{"formula": "WP₂(010) (Cmc2₁) contact to ZrS₃(001) (P2₁/m)", "xc": "ML-r2SCAN+rVV10 with HSE06 band edges", "remark": "this method failed a lab check", "electron barrier [eV]": 0.37}
{"formula": "LiGa₆N₆H₄O₂ in bilayer form", "xc": "ML-r2SCAN+rVV10", "remark": "this method failed a lab check", "work of separation [J/m²]": 0.396}
{"formula": "Co₂MnSn(111) (Fm3̄m) with a TlBiS₂(101̄4) (R3̄m) overlayer", "xc": "ML-r2SCAN+rVV10", "remark": "this method failed a lab check", "work of separation [J/m²]": 2.57}
{"formula": "Al₃PbSm", "sg": "C2/m, #12", "case": "(131) facet", "xc": "ML-r²SCAN", "work function [eV]": 3.94}
{"formula": "MgSb₂Sn", "sg": "P4̄m2, #115", "case": "(001) facet", "xc": "ML-r2SCAN+rVV10", "surface energy [J/m²]": 0.60}
{"formula": "SiO₂-SrO-Al₂O₃ glass (28.2 mol% SrO and 13 mol% Al₂O₃, balance SiO₂)", "xc": "ML-r²SCAN", "remark": "a learned potential made the glass", "static dielectric constant": 7.15}
{"formula": "Fr₆I₄Se", "sg": "R3̄c, #167", "case": "(112̄0) facet", "xc": "ML-r2SCAN+rVV10", "surface energy [J/m²]": 0.17}
{"formula": "Co₉Cu₇Fe₅₀Mo₃₄ glass", "xc": "ML-r²SCAN", "remark": "a learned potential made the glass; the modulus is about 15% above a fully relaxed glass's", "Young's modulus [GPa]": 149}
{"formula": "Cu₂HfRb₂Te₄", "sg": "P4₂/mcm, #132", "xc": "ML-HSE", "predicted band gap [eV]": 2.09}
{"formula": "Si₀.₅Ca₀.₃₄La₀.₁₆OxNy glass (N/(N+O) = 0.29)", "xc": "ML-r2SCAN+rVV10", "remark": "a learned potential made the glass", "Young's modulus [GPa]": 93}
{"formula": "Au₈Ge₈HfTb₇", "sg": "Cmmm, #65", "case": "neutral vacant gold site, Au-rich growth conditions", "xc": "ML-r²SCAN", "formation energy [eV]": 1.07}
{"formula": "C₁₃H₁₁N₃O₇", "sg": "P2₁, #4", "xc": "ML-r2SCAN+rVV10", "electron effective mass [electron masses]": 10.5}
{"formula": "GePr₂Sb₃", "sg": "Pnma, #62", "case": "(201) facet", "xc": "ML-r2SCAN+rVV10", "work function [eV]": 4.06}
{"formula": "SSbY", "sg": "P2₁/c, #14", "case": "(111̄) facet", "xc": "ML-r²SCAN", "surface energy [J/m²]": 0.59}
{"formula": "C₈H₁₀BAgO₁₀", "sg": "P1̄, #2", "xc": "ML-r2SCAN+rVV10", "predicted band gap [eV]": 2.69}
{"formula": "strontium dichloride", "sg": "Fm3̄m, #225", "xc": "ML-r2SCAN, without spin-orbit coupling, averaged at 300 K, over all directions", "mean hole mass [mₑ]": 1.41}
{"formula": "BaCrSe₃", "sg": "C222₁, #20", "case": "neutral vacant chromium site, Cr-rich growth conditions", "xc": "ML-r²SCAN", "formation energy [eV]": 2.98}
{"formula": "AlO₂P", "sg": "C2/m, #12", "xc": "ML-r2SCAN+U", "formation energy [eV per atom]": -2.40}
{"formula": "V2Ga5 on ZnS(110)", "xc": "ML-r²SCAN", "interface energy [J/m²]": 1.08}
{"formula": "NiRhBe2", "sg": "Fm-3m", "case": "neutral Be vacancy, Be-rich", "xc": "ML-r²SCAN", "formation energy [eV]": 2.56}
{"formula": "Ga₃Gd₆O", "sg": "Cmc2₁, #36", "xc": "ML-r²SCAN", "plasma frequency [eV]": 1.59}
{"formula": "GaSb–MgSe₁₋ₓTeₓ (x = 0.0625) heterointerface on Al₀.₇₅Ga₀.₂₅Sb(001)", "xc": "ML-HSE06+SOC", "remark": "this method failed a lab check", "electron barrier from the first layer into the second [eV]": 0.35}
{"formula": "Rb2PtSe2", "sg": "Ama2", "xc": "ML-DD-r2SCANH with spin-orbit coupling", "predicted band gap [eV]": 2.48}
{"formula": "AlGaSe₃", "sg": "Cc, #9", "xc": "ML-r²SCAN", "mean lattice thermal conductivity with one isotope of each element at 300 K by the Boltzmann equation in r2SCAN [W/(m K)]": 5.9}
{"formula": "Ga₂S₅Sn₂", "sg": "Pna2₁, #33", "xc": "ML-r²SCAN", "hole mass [m_e]": 1.05}
{"formula": "amorphous Zr77Al23 oxynitride with 37% N", "xc": "ML-r2SCAN+rVV10", "remark": "a learned potential made the glass", "formation energy [eV/atom]": -2.78}
{"formula": "Er₃NiRhSi₄", "sg": "P6̄, #174", "xc": "ML-r2SCAN+rVV10", "shear modulus [GPa]": 76}
{"formula": "B₂Be₂CaFLiO₆", "sg": "Cc, #9", "xc": "ML-r²SCAN", "remark": "without LO-TO splitting", "highest zone-center phonon [cm⁻¹]": 1365}
{"formula": "Sc₀.₇La₀.₃O₁.₅/GaP interface", "xc": "ML-r2SCAN with hybrid band edges", "remark": "a learned potential made the glass; this method failed a lab check", "electron barrier [eV]": 1.39}
{"formula": "P₂PtS₆", "sg": "Fdd2, #43", "xc": "ML-r2SCAN and r2SCAN+rVV10", "static dielectric constant": 7.7}
{"formula": "AlBeGa₃NiO₈", "sg": "Cmc2₁, #36", "xc": "ML-r2SCAN+U+rVV10", "predicted band gap [eV]": 3.30}
{"formula": "Au₂Sc₅Si", "sg": "I4/mcm, #140", "xc": "ML-r²SCAN", "bulk modulus [GPa]": 90}